Every entry in this file is a machine-learned estimate of what the listed functional would return, not a calculated or measured result. Some random noise has been added.

The interfacial work of separation (both surfaces relaxed, impurity retained by the one that binds it more strongly) for the interface between RuAl(110) and TiC(001) containing 6.7e14 atoms/cm² of H (remark: not checked against measurements), according to surrogate DFT-r2SCAN, is 1.9 J/m².
Going by surrogate DFT-r2SCAN, the interface segregation energy for one Te atom in place of a host Si atom sitting between the LaTe film and the SiGe(001) surface (remark: an idealized interface) should be -1.7 eV.
We consider the Zn3AlV complex in diamond-cubic Ge (Fd-3m) (remark: all defects neutral), for which the surrogate DFT-HSE06 total binding energy is 3.0 eV.
Here the interface segregation energy for interstitial S at the buried interface of VIr3-covered SiGe(110) (remark: an idealized interface) is given by surrogate DFT-r2SCAN as about -1.5 eV.
With surrogate DFT-HSE06, the pairing energy (neutral pair from neutral constituents, energy released on pairing) for the Sb_O–Br_O pair in α-tin monoxide is 1.0 eV.
The surrogate DFT-HSE06 binding energy (positive if they attract) (between neutral defects) for a pair made of cadmium replacing tin and silicon replacing oxygen in cassiterite (SnO2) is 3.9 eV.
In the surrogate r2SCAN+rVV10 description of the interface between TiN(001) and TiSi-terminated Ti5Si3(0001) containing B impurities at 9.1e14 cm⁻² (remark: this method has passed no lab check, and failed one on pairs that react), the relaxed separation energy per unit area is 2.6 J/m².
With surrogate DFT-r2SCAN, the work of separation for an overlayer of Pd(001) on YOF(0001) with a sheet density of 1.3e15 S atoms per cm² at the buried interface (remark: not checked against measurements) is 0.02 J/m².
The surrogate DFT-r2SCAN functional places the interfacial segregation energy (energy at the preferred interface site, taking the semiconductor interior as zero) for an interface between Ti3Rh5 and SiGe(110) containing the Ni_i defect (remark: an idealized interface) at -1.8 eV.
The short answer is that the surrogate DFT-HSE06 complex binding energy (positive = bound) for neutral defects for an As substitutional neighboring an interstitial Fe atom in diamond cubic elemental silicon is about 0.3 eV.
Entry for the vacancy-dopant cluster B2V in diamond-cubic Ge (Fd-3m): surrogate DFT-HSE06 overall cluster binding energy (all species neutral, positive when more stable than the fully separated parts) = about 0.2 eV.
